Rough figures, taken from calculations and perturbed at random

crystal & space group & case & theory & result \\
\hline
monoclinic HfO2 & P21/c & Li interstitial beside Sn substituting for Hf & approximate HSE06 & binding energy (positive if they attract) (Sn_Hf(0) + Li_i(+1) → Sn_Hf–Li_i(+1)) 0.52 eV \\
beta-SiC & - & B_Si-P_Si pair & approximate HSE06 & binding energy evaluated at the conduction band's bottom 0.61 eV \\